| Formula | Space group | Functional | Predicted band gap [eV] |
|---|---|---|---|
| tetragonal YPb$_2$O$_4$ | #139 | ML-HSE06 | 0.0 |
| monoclinic ZnTiGa$_2$O$_6$ | #14 | ML-HSE06 | 4.4 |
| Fr2CuMnO4 | Cmc21 | ML-HSE06 | 2.8 |
| tetragonal V$_2$Ge$_3$S$_8$ | #81 | ML-HSE06 | 1.9 |
| MgCaSe2 | I-42d | ML-DD-RSH-CAM with spin-orbit coupling | 4.7 |
| monoclinic Be$_2$AlB$_{13}$ | #12 | ML-HSE06 | 0.9 |
| cubic quadruple perovskite Mn$_7$CaO$_{12}$ | - | ML-HSE06 | 0.0 |
| tetragonal GaSnPt$_2$Ba$_2$ | #99 | ML-HSE06 | 0.0 |